Estimates, from a fitted model

For each compound: ML-estimated formation enthalpy [eV/atom]; ML-estimated compression modulus [GPa]
NdSnBi3S8 = -0.77, 47.0
PSI = -0.18, 13.2
HoB₂Ir₃ = -0.66, 270
Yb₂FeO₄ = -3.05, 142
Zn₁₇Sn₅₄ = -0.03, 48.0
Ba₄Pr₆P₄O₁₅ = -3.18, 87
CaMgB₄MoO₁₁ = -2.68, 95
ZnIn (Pm-3m) = -0.04, 53
RhB2 = -0.26, 260
CeCu₃P₆O₂₀ = -2.31, 56
Sn₃F₈ = -2.47, 27.0
Br₂O₅ = 0.03, 17.1
TaH₂ (I4/mmm) = -0.15, 183
Rb₂Nb₆PbS₃Cl₂₁ = -1.55, 20.1
EuCo = -0.07, 38.3
Eu₃V₄CuO₁₄ = -2.80, 118